Ir2SiO7 in P2221 was studied in ML-r2SCAN+rVV10, where its formation energy per atom equals -1.39 eV per atom. The (110) surface of LiTh3Si4NO3 in P1 was studied in an ML model of the study of adsorption in HSE06+D4 (starting from r2SCAN's structures), where its E_ads(S) from HSE06+D4 equals -2.19 eV.